Compound & Functional & Remark & Result \\
\hline
amorphous SiO2/HfO2 with an oxide layer of 75% Ac and 25% Dy & ML-r2SCAN meta-GGA & a learned potential made the glass; this method failed a lab check; the HfO2 is largely crystalline & threshold voltage shift ΔV$_{th}$ -0.549 V \\
Zr(0001) on Al-ended Ti2AlN(0001) (211 MAX structure) & ML-r2SCAN+rVV10 & this method failed a lab check & W$_{sep}$ 3.51 J/m^2 \\